formula, space group, case, method, ionization potential [eV]
BiYS3, P21/m, "(001) surface, from the bulk band edges", ML-hybrid DFT (HSE06), 6.40
CaIrO3-type NaCoF₃(100) surface, -, from the bulk band edges, ML-hybrid DFT (HSE06), 6.44
MgGe₂N₂(101̄1) surface, No. 164, from the bulk band edges, ML-DFT (r2SCAN), 4.20
ordered BaTe₀.₅S₀.₅(101̄4) surface, No. 166, from the bulk band edges, ML-hybrid DFT (HSE06), 4.61
Y₄TiSnRh₂Pb₂O₁₆(11̄1) surface, No. 2, from the bulk band edges, ML-DFT (r2SCAN), 5.11
Be₉BO₉N(111̄) surface, No. 8, from the bulk band edges, ML-DFT (r2SCAN), 6.83
LiAlSiS4, C2221, "(110) surface, from the bulk band edges", ML-r2SCAN+rVV10, 6.84
BaOS₃(001) surface, No. 62, from the bulk band edges, ML-r2SCAN+rVV10, 5.11
La₂MgSnO₆(100) surface, No. 14, from the bulk band edges, ML-hybrid DFT (HSE06), 7.12
CsNiGaF₆(001) surface, No. 74, from the bulk band edges, ML-r2SCAN+U, 6.66
nickel difluoride(101) surface, No. 19, from the bulk band edges, ML-DFT (r2SCAN), 7.92
Gd3CeO7, P-1, "(100) surface, from the bulk band edges", ML-DFT (r2SCAN), 5.00
CsGaTe₂(213̄0) surface, No. 186, from the bulk band edges, ML-DFT (r2SCAN), 4.13
KNaGa2Cl8, R-3, "(0001) surface, from the bulk band edges", ML-r2SCAN+rVV10, 7.86
CaW₆O₁₂(011̄2) surface, No. 148, from the bulk band edges, ML-DFT (r2SCAN), 5.46
Mg₂HgCl₆(101) surface, No. 2, from the bulk band edges, ML-r2SCAN+rVV10, 8.00